Formula, Symmetry, Method, Remark, Result
OsSe2, "Pbcn, no. 60", ML-DFT-r2SCAN, -, Weiss constant θ -9 K
Na11Ca3I15Br2, "R3, no. 146", ML-r2SCAN shifted to the HSE06 gap with spin–orbit coupling, -, photon energy at which the direct absorption coefficient reaches 1 μm⁻¹ 4.65 eV
Y3Co4Ge6, "P-62m, no. 189", ML-DFT-r2SCAN, -, "ωp,max 3.24 eV"
Hf5Ge4, "Pnma, no. 62", ML-OFR2, -, N(EF) 0.419 per eV per atom
Dy3NiBi, "R3m, no. 160", ML-r2SCAN+rVV10, -, interband imaginary permittivity ε″ at 5 eV 8.22
Sr2Ir4ZnGe3, P-4m2, ML-DFT-r2SCAN, -, "resistivity × MFP, worst axis 31.0 ×10⁻¹⁶ Ω m²"
BaUO2(SeO3)2, "P-1, no. 2", ML-DD-r2SCANH with spin-orbit coupling, -, "bandgap difference (lowest direct − fundamental, DD-r2SCANH) 0.019 eV"
Ca3NCl3, "P21/m, no. 11", ML-r2SCAN with spin–orbit coupling, -, conduction-band spin splitting 0.0 meV
Ba2CuSb6, "P-3m1, no. 164", ML-DFT-r2SCAN, -, R(650 nm) 61.6 %
Cd (0001)/NaTaO3 (010) interface, -, ML-r2SCAN+rVV10, this method failed a lab check, adhesion work (no more than twice the surface energy of the metal) 0.440 J m-2
Ca4Dy4Sb2S13, Cmm2, ML-r2SCAN+rVV10, -, bulk modulus divided by modulus of rigidity 1.90
V18FePd2C, "I422, no. 97", ML-DFT-r2SCAN, -, Debye temperature 470 K